# Output of a DFT surrogate

With ML-r2SCAN+rVV10 with HSE06 band edges, we obtain for an In (101)/rutile-structured MgF2 (101) stack an electron barrier height of 2.7 eV.

Calculations on amorphous La55Si38Sr7 oxynitride with 31% N with an ML model of a learned potential yield a density ρ of 5.1 g/cm3.

Calculations on the (010) face of Na2MgBr4 (Pbam) (from the bulk band edges) with ML-DFT (r2SCAN) yield an ionization potential (IP) of 7.1 eV.

With an ML model of the study of a defect (r2SCAN, against HSE06's band edges), we obtain for N on O's site in Sr2HfO4 (P42/ncm) (remark: further charges may be stable) a ΔE_f of the defect at midgap under optimal growth conditions for its formation of 1.3 eV.

Calculations on Sr7Bi3O2 (I4/mmm) with ML-PBEsol with spin–orbit coupling yield a room-temperature resistivity of 88 uOhm cm.

Calculations on AlSb (110) with a MnSi overlayer with ML-DFT (r2SCAN) yield an areal energy density of the interface of 2.1 J/m².

Calculations on Si0.86Mg0.14O1.86 glass with an ML model of a learned potential yield a density ρ of 2.3 g/cm3.

Calculations on Nb0.55Ti0.32Ga0.13O2.21 glass with ML-r2SCAN+rVV10 (remark: a learned potential made the glass) yield a formation energy of -2.9 eV atom⁻¹.

With ML-r2SCAN with hybrid band edges, we obtain for a film of a-Ti0.7Si0.3O1.22N0.52 on GaN (remark: a learned potential made the glass; this method failed a lab check) a conduction band offset ΔE_c (positive if lower in GaN) of 0.7 eV.

With ML-DFT (r2SCAN), we obtain for the (100) face of Zr4FePd (Fmm2) an E_surf of 1.7 J/m².

With ML-DFT (r2SCAN), we obtain for a Ni3Pt/a-Al2O3 stack (remark: a learned potential made the glass) an unrelaxed work of adhesion of 1.5 J/m².

Calculations on Ti0.65Al0.19La0.16O1.825 glass with ML-DFT (r2SCAN) (remark: a learned potential made the glass) yield an estimated band gap E_g including band-tail states of 3.1 eV.

With ML-DFT (r2SCAN), we obtain for the (104) face of Hf5Mg3 (P4/mmm) a vacuum work function of 4.1 eV.

With ML-DFT (r2SCAN), we obtain for H in Cu at 400 K a ΔG_seg (bulk → GB) of -0.2 eV.

With ML-DFT (r2SCAN), we obtain for Ni3PdCr4 (R-3m) a formation enthalpy of 0.0 eV atom⁻¹.

Calculations on Ga0.38Zn0.33Si0.29O1.48 glass with ML-DFT (r2SCAN) (remark: a learned potential made the glass) yield a total dielectric constant (electronic + ionic) of 9.